Crystal & Space group & System & Method & Filled surface states above valence top [eV] \\
\hline
Ni$_2$(SeO$_3$)$_2$(SeO$_4$) & Cmc2$_1$, orthorhombic & (010) facet & ML-r2SCAN+rVV10 & 0.403 \\
CsCuUSe$_3$(100) surface & Cmcm, orthorhombic & - & ML-r2SCAN+rVV10 & 0.180 \\
Na2UO4 & P4/mmm & (102) surface & ML-r²SCAN & 0.262 \\
Ag$_2$ZnFeF$_7$(001) surface & C2/c, monoclinic & - & ML-r2SCAN+U & 0.234 \\
GeIn$_2$Se$_4$(10$\bar{1}$4) surface & R$\bar{3}$m, rhombohedral & - & ML-r2SCAN+rVV10 & 0.133 \\
Ba$_3$TiSe$_5$(101) surface & I4/mcm, tetragonal & - & ML-r2SCAN+rVV10 & 0.379 \\
BaSr$_2$Nb$_2$O$_8$(0001) surface & R$\bar{3}$m, rhombohedral & - & ML-r²SCAN & 0.168 \\
Ra2TaN3 & C2/c & (001) surface & ML-r²SCAN & 0.292 \\
MnRu$_2$O$_4$(110) surface & Fd$\bar{3}$m, cubic & - & ML-r2SCAN+U & 0.256 \\
Al$_4$TiO$_8$(001) surface & C2/m, monoclinic & - & ML-r²SCAN & 1.58 \\
Fr(NH$_3$)OH(011) surface & P2$_1$/c, monoclinic & - & ML-r2SCAN+rVV10 & 0.510 \\
Nd$_2$SnO$_4$(103) surface & I4/mmm, tetragonal & - & ML-r²SCAN & 0.192 \\
Rb$_4$Sc$_2$O$_5$(100) surface & Pnna, orthorhombic & - & ML-r²SCAN & 0.214 \\
CsMgH$_3$(01$\bar{1}$2) surface & R$\bar{3}$m, rhombohedral & - & ML-r²SCAN & 0.123 \\
AgLa2ReO6 & P21/c & (010) surface & ML-r²SCAN & 0.157 \\
AgBeB$_3$S$_6$(100) surface & Pna2$_1$, orthorhombic & - & ML-r²SCAN & 0.477 \\
ZnNiCuF6 & P-31c & (11-20) surface & ML-r2SCAN+U & 0.241 \\
Ca$_7$Lu$_5$GaO$_{16}$(101) surface & P2$_1$, monoclinic & - & ML-r²SCAN & 0.443 \\
SrTi$_2$O$_5$(001) surface & C2/c, monoclinic & - & ML-r²SCAN & 0.171 \\
Sr$_2$Cu(VO$_4$)$_2$(310) surface & C2/m, monoclinic & - & ML-r²SCAN & 0.227 \\
Ag$_{15}$Pd$_2$Ir$_{15}$S$_{32}$(001) surface & P2/m, monoclinic & - & ML-r²SCAN & 0.181 \\
Mg$_4$Nb$_2$S$_9$(10$\bar{3}$) surface & P2$_1$/c, monoclinic & - & ML-r²SCAN & 0.286 \\
BaAu2(TeO4)4 & C2/m & (100) surface & ML-r²SCAN & 0.78 \\
K$_2$GaOCl$_5$(101) surface & Pnma, orthorhombic & - & ML-r2SCAN+rVV10 & 0.402 \\
CaSiO3 & C2/c & (001) surface & ML-r²SCAN & 0.510 \\
Cs$_2$PdCl$_6$(331) surface & Fm$\bar{3}$m, cubic & - & ML-r2SCAN+rVV10 & 0.223 \\
Te$_2$S(11$\bar{2}$0) surface & R3m, rhombohedral & - & ML-r2SCAN+rVV10 & 0.176 \\
LiSbTe$_2$(13$\bar{4}$4) surface & R$\bar{3}$, rhombohedral & - & ML-r²SCAN & 0.128 \\
TiV$_2$Se$_4$(311) surface & Fd$\bar{3}$m, cubic & - & ML-r2SCAN+U & 0.179 \\
BaAg$_4$PbGe$_2$S$_8$(11$\bar{1}$) surface & C2, monoclinic & - & ML-r²SCAN & 0.157 \\
Ba$_3$In$_2$P$_4$(013) surface & Pnma, orthorhombic & - & ML-r2SCAN+rVV10 & 0.173 \\
ThVO$_4$Br(113) surface & C2/m, monoclinic & - & ML-r²SCAN & 0.301 \\